Machine-learning estimates, not calculations

{"compound": "Ti₂AlC(0001) (P6₃/mmc)/SiS₂(100) (Ibam) junction", "method": "ML-r²SCAN+rVV10", "remark": "this method failed a lab check: work of separation", "W_sep [J m⁻²]": 2.5}
{"compound": "P63/mmc NiAs(10-10) on P-3m1 SrMg2Bi2(10-11)", "method": "ML-r²SCAN+rVV10", "remark": "this method failed a lab check: work of separation", "W_sep [J m⁻²]": 0.8}
{"compound": "I4/mcm W5Si3(100) on Pm-3n V3Sb(100)", "method": "ML-r²SCAN+rVV10", "W_sep [J m⁻²]": 3.67}
{"compound": "LuMg(111) (Pm-3m)/ZrRu(111) (Pm-3m) junction", "method": "ML-r²SCAN+rVV10", "W_sep [J m⁻²]": 4.32}
{"compound": "Ca(001) on a TiSi(210) (FeB structure) substrate", "method": "ML-r²SCAN+rVV10", "remark": "this method has passed no lab check, and failed one on pairs that react", "W_sep [J m⁻²]": 1.78}
{"compound": "Pbcn W2C(010) on P4/mmm CoPt(100)", "method": "ML-r²SCAN+rVV10", "W_sep [J m⁻²]": 4.75}
{"compound": "TiSb₂(110) (I4/mcm)/Ba₃P₂O₈(0001) (R-3m) junction", "method": "ML-r²SCAN+rVV10", "remark": "this method failed a lab check: work of separation", "W_sep [J m⁻²]": 0.46}
{"compound": "ScSi(111) (Cmcm)/Ti₄O₅(100) (I4/m) junction", "method": "ML-r²SCAN+rVV10", "W_sep [J m⁻²]": 2.15}
{"compound": "Sr(001) on an Y₂Si₂O₇(110) (thortveitite structure) substrate", "method": "ML-r²SCAN+rVV10", "remark": "this method failed a lab check: a work of adhesion's change between two substrates", "W_sep [J m⁻²]": 0.82}
{"compound": "P63/mmc Ta3AlC2(0001) on I4/mmm Pt2Si(101)", "method": "ML-r²SCAN+rVV10", "W_sep [J m⁻²]": 4.18}
{"compound": "Ho₂O₂Se(0001) (P-3m1)/ZnTiO₃(0001) (R-3) junction", "method": "ML-r²SCAN+rVV10", "W_sep [J m⁻²]": 1.12}
{"compound": "Co₂MnSn(111) (Fm-3m)/CdSe(10-10) (P6₃mc) junction", "method": "ML-r²SCAN+rVV10", "remark": "this method failed a lab check: work of separation", "W_sep [J m⁻²]": 1.86}
{"compound": "LaAlO₃(110) (Pm-3m)/Sc₂Se₃(001) (Fddd) junction", "method": "ML-r²SCAN+rVV10", "W_sep [J m⁻²]": 1.42}
{"compound": "LaPb₃(110) (Pm-3m)/FeRh(110) (Pm-3m) junction", "method": "ML-r²SCAN+rVV10", "W_sep [J m⁻²]": 1.95}
{"compound": "Fm-3m CeO2(111) on Pmn21 Cu2MgSiSe4(010)", "method": "ML-r²SCAN+rVV10", "W_sep [J m⁻²]": 0.7}
{"compound": "Ccce AuSn4(110) on Im-3m Nb(110)", "method": "ML-r²SCAN+rVV10", "W_sep [J m⁻²]": 2.81}